These calculated values have been blurred a little, so none is exact.

In approximate r²SCAN+rVV10 with HSE06 band edges, the valence offset (film less substrate) associated with the P-3m1 Cs₂PtC₂(11-20)/Pnma Ca₂Sn(100) heterointerface is about -1.37 eV.
Evaluating the energy relative to the main interface site (in place of Ga, in the interior of GaN) for beryllium sitting on gallium or indium sites where the In₀.₂₅Ga₀.₇₅N layer meets the underlying GaN(0001) (2.85 × 10¹⁴ atoms per square centimeter) with approximate HSE06 hybrid DFT gives 0.20 eV.
Here the vacancy formation energy for Ag migration by the vacancy mechanism in Rh (Fm-3m, fcc, on Rh's site, paired with a vacancy of Rh) is given by approximate r2SCAN meta-GGA as 1.94 eV.
When the P impurity occupying Si site 13 in the amorphous Ti₀.₅₀Si₀.₅₀ contact film on Si (sample 8, neighbouring atoms: 6 Ti and 1 Si) is treated with approximate r²SCAN (Ansatz, unrelaxed, k points: 4), the segregation energy from the bulk is about -0.88 eV.
As for F-43m GaAs(110) on I-42d CuGaSe2(110), the valence offset (film less substrate) with approximate r²SCAN+rVV10 with HSE06 band edges comes out at about 0.13 eV.
Approximate HSE06 hybrid DFT metastable transition level below conduction band (+2/+1) for the Hᵢ–Hᵢ center in zircon-type HfSiO₄: 0.97 eV.
Approximate HSE06 hybrid DFT predicts the binding energy (positive if they attract) (between neutral defects) for the Zr_{Ga}–Zr_{Ga} center in β-Ga₂O₃ (#12) to be -0.2 eV.
Approximate HSE06 hybrid DFT binding energy (positive if they attract) (between neutral defects) for the V_{O}–V_{O} center in rutile GeO₂ (#136): 1.30 eV.
Question: For substitutional Sn on Ge or Si sites at the Ge/Si(111) interface (0.65 × 10¹⁴ atoms per square centimeter), what is the segregation energy (from the interior of Ge) in approximate r2SCAN meta-GGA? Answer: about -0.22 eV.
The segregation energy (from the interior of Si) obtained with approximate r2SCAN meta-GGA for Be_Ge or Be_Si at the Si₀.₅Ge₀.₅/Si(110) interface (1.19 × 10¹⁴ atoms per square centimeter) (remark: the alloy is an ordered stand-in) is about -0.61 eV.
System: the As impurity occupying Si site 11 in the amorphous Ti₀.₅₀Si₀.₅₀ contact film on Si (sample 6, neighbouring atoms: 5 Ti and 2 Si); functional: approximate HSE06+SOC; shift of the electron barrier: 0.0 eV.
As for the La_{Zr}–N_{O} center in ordered Hf₀.₅Zr₀.₅O₂ (#7, modeled as an ordered alloy) (remark: the host may rearrange around La_Zr–N_O(+6); La_Zr–N_O(+6) may not be converged; the host may rearrange around La_Zr(+1); the host may rearrange around N_O(+5); N_O(+5) may not be converged), the binding energy (positive if they attract) (La_Zr(+1) + N_O(+5) → La_Zr–N_O(+6)) with approximate r2SCAN meta-GGA comes out at 1.24 eV.
System: the Nb_{Mo}–O_{S} center in molybdenite (MoS₂) (#194); functional: approximate HSE06 hybrid DFT; binding energy (positive if they attract) (between neutral defects): about 0.66 eV.
The segregation energy (from the interior of Ge) for substitutional Sn on Ge or Si sites at the Ge/Si(111) interface (0.65 × 10¹⁴ atoms per square centimeter), according to approximate r2SCAN meta-GGA, is -0.1 eV.
Q: What is the approximate r²SCAN with HSE06 band edges electron barrier for TiCu2Al on InGaP2(110) (remark: this method failed its lab check)? A: 0.94 eV.
The table lists the approximate HSE06 hybrid DFT binding energy (positive if they attract) (between neutral defects) for the S_{O}–V_{Ga} center in monoclinic Ga₂O₃ (remark: S_O–v_Ga can rearrange into a lower defect; v_Ga can rearrange into a lower defect) as 3.74 eV.
The approximate r²SCAN (Ansatz, on a learned potential's structure, grain ang: 16, mesh ang: 40, relaxed ang: 11) prediction for the segregation energy per defect of a Σ = 5 (310) boundary in tungsten containing oxygen in interstitial void 1 is about -3.46 eV.
